Estimated by a model fitted to DFT

compound	functional	remark	result
Pnma YAlO3(100) on Ia-3 In2O3(110)	ML-estimated r²SCAN+rVV10	-	separation work 1.99 J m-2
tetragonal MnGa(001) grown on hexagonal Zr(10-10)	ML-estimated r²SCAN+rVV10	-	separation work 3.79 J m-2
P63/mmc Ti(10-11) on Fm-3m Rh(100)	ML-estimated r²SCAN+rVV10	-	separation work 6.47 J m-2
hexagonal NiSb(10-11) grown on fcc Ag(111)	ML-estimated r²SCAN+rVV10	-	separation work 1.91 J m-2
orthorhombic Pd3S(111) grown on hexagonal NbN(10-11)	ML-estimated r²SCAN+rVV10	-	separation work 3.66 J m-2
tetragonal Hf3Si2(100) grown on hexagonal LaCu2(0001)	ML-estimated r²SCAN+rVV10	-	separation work 3.59 J m-2
zircon-type GdVO4(110) grown on cubic KCl(100)	ML-estimated r²SCAN+rVV10	-	separation work 0.35 J m-2
hexagonal LiPd(10-11) grown on rutile RuO2(110)	ML-estimated r²SCAN+rVV10	-	separation work 2.34 J m-2
bcc Na(111) grown on hexagonal AlN(10-10)	ML-estimated r²SCAN+rVV10	this method failed a lab check: work of separation	separation work 1.13 J m-2
ferroelectric orthorhombic HfO2(110) grown on antiperovskite Sr3BiN(110)	ML-estimated r²SCAN+rVV10	-	separation work 1.5 J m-2
L21 Co2FeAl(100) grown on B27-TiB(210)	ML-estimated r²SCAN+rVV10	-	separation work 4.4 J m-2
cubic Fe(100) grown on L12 ScRh3(111)	ML-estimated r²SCAN+rVV10	-	separation work 4.05 J m-2
Ti(0001) on PbO(001) (litharge structure)	ML-estimated r²SCAN+rVV10	this method failed a lab check: a work of adhesion's change between two substrates	ideal work of separation (W_sep) 0.89 J m-2
hexagonal LaZn5(10-10) grown on α-MoGe2(001)	ML-estimated r²SCAN+rVV10	-	separation work 2.84 J m-2
cubic Cu3Au(111) grown on zinc-blende AlSb(100)	ML-estimated r²SCAN+rVV10	this method failed a lab check: work of separation	separation work 1.61 J m-2
P-6m2 TaN(10-11) on P63/mmc MoS2(0001)	ML-estimated r²SCAN+rVV10	this method failed a lab check: work of separation	separation work 1.87 J m-2